Formula	Method	Remark	Result
amorphous Ta0.49Ti0.4Bi0.11O2.19	ML-r²SCAN	a learned potential made the glass	static dielectric constant ε0 24.1
β-(Al0.375Ga0.625)2O3–β-AlGaO3 heterointerface, strained to β-In0.25Ga1.75O3 (010)	an ML model of a dielectric-dependent hybrid with spin–orbit coupling	this method failed a lab check	valence band offset Ev(first layer) − Ev(second layer) 0.03 eV